Estimates for ideal, clean interfaces

[ML-estimated r²SCAN+rVV10] RbHoS₂ (0001) covered by In (110) (remark: this method failed a lab check: work of separation): work of interfacial separation = 0.25 J/m²
[ML-estimated r²SCAN+rVV10] P21212 Pd7Se4(110) on P6/mmm NbB2(0001): work of interfacial separation = 4 J/m²